Estimates, from a fitted model

Columns: ML-estimated bulk modulus [gigapascals]; ML-estimated volume per atom V₀ [Å³]; ML-estimated formation enthalpy [eV/at.]; ML-estimated Debye temperature [K]
Ho0.3Er0.7VO4: 136, 13.21, -3.17, 420
Nb1 Rh1 Tm1: 142, 18.99, -0.57, 230
SmDyO3: 151, 14.45, -3.84, 400
ZrBe0.155Br2.945: 18.6, 29.4, -1.58, 160
Er6 S12 W1: 79, 21.2, -1.94, 280
In0.91Ge0.09: 43.0, 25.5, -0.04, 120
Mn0.95Se0.05: 119, 12.73, -0.10, 410
NiRh7: 253, 13.51, 0.01, 460
SiPS: 21.7, 21.4, -0.54, 280
Be13 Y1: 115, 9.54, -0.18, 1000
Mg0.58Fe2.42O4: 188, 10.45, -1.94, 580
C1 Ir1 Nb2: 269, 13.73, -0.60, 380
Sb3Ag8 (space group R3): 79, 19.22, 0.00, 180
Cr0.5Os0.5Te2: 51, 24.3, -0.22, 200
O3 P1 Sb1 (space group R-3c): 23.4, 16.03, -1.85, 260
Cu2 O7 Sn1 Y2: 149, 12.06, -2.43, 480
Ba1 Cu1 Li2 O8 V2: 68, 12.28, -2.42, 400
CeFe4Ge12: 110, 16.12, -0.22, 380
Ni1 O1 P1 Se1: 34.9, 17.45, -0.82, 240
P2S3: 13.7, 23.1, -0.25, 230
Ba2Cu2Co(SeO)2: 66, 18.38, -1.53, 230
B2 Ga3 N5: 224, 9.59, -0.85, 760
Al2 O12 Sn3 Zn3: 170, 10.94, -2.29, 510
Ca2I2O (space group Ibam): 25.5, 28.6, -2.41, 180
Eu3V3H10I2O24: 58, 11.55, -1.78, 330
B2 Ga1: 155, 9.42, 0.06, 610
Fe1 Na1 S6 Si2: 31.6, 21.1, -0.93, 280
Fe2 O7 Os2: 251, 10.44, -1.34, 480
ordered HfSn0.5Si0.5: 134, 19.52, -0.69, 290
ordered KAl0.5Ga0.5O2: 77, 14.75, -2.55, 440
Bi1 N3 (space group P63/mmc): 41.0, 15.18, 0.73, 240
Al0.2265Zn0.365Ga0.2265Se: 49.1, 23.5, -0.92, 260